Estimated by a model fitted to DFT

compound  theory  remark  interfacial work of separation [J/m²]
cubic BaNbO3(110) on top of CsCl-type VTc(110)  estimated r²SCAN+rVV10  -  2.4
Pnma SnSe(100) on Fddd RuAl2(001)  estimated r²SCAN+rVV10  -  1.15
W5Si3-type V5Si3(100) on top of body-centered cubic Na(100)  estimated r²SCAN+rVV10  -  1.38
L12 PaIr3(110) on top of tetragonal ZnSnP2(101)  estimated r²SCAN+rVV10  this method failed a lab check: work of separation  3.31
body-centered cubic V(110) on top of monoclinic Cu6Sn5(110)  estimated r²SCAN+rVV10  -  3.31
W(110) coating on Mo-terminated Mo3Si(110)  estimated r²SCAN+rVV10  this method has passed no lab check, and failed one on pairs that react  5.19
cubic LuMg(110) on top of α-GaGeTe(0001)  estimated r²SCAN+rVV10  this method failed a lab check: work of separation  0.99
Pnma Ni2Ge(100) on F-43m BN(110)  estimated r²SCAN+rVV10  this method failed a lab check: work of separation  1.33
α-Ti3SiC2(0001) on top of cubic ScSb(100)  estimated r²SCAN+rVV10  -  2.75
monoclinic TaS3(10-2) on top of hexagonal NbN(10-12)  estimated r²SCAN+rVV10  -  2.31
monoclinic Mg3P2O8(011) on top of antifluorite K2S(110)  estimated r²SCAN+rVV10  -  0.52
Pm-3m YZn(100) on P4/mmm MnGa(001)  estimated r²SCAN+rVV10  -  3.11
M-fergusonite PrNbO4(22-1) on top of cubic Bi2Sn2O7(110)  estimated r²SCAN+rVV10  -  1.06
Be(0001) on MoC(10−11) (tungsten carbide structure)  estimated r²SCAN+rVV10  this method has passed no lab check, and failed one on pairs that react  3.95
L12 PaIr3(111) on top of hexagonal BN(0001)  estimated r²SCAN+rVV10  this method failed a lab check: work of separation  0.55
inverse perovskite Ti3AlN(110) on top of tetragonal Ga2AsP(112) [zincblende (110)]  estimated r²SCAN+rVV10  this method failed a lab check: work of separation  2.95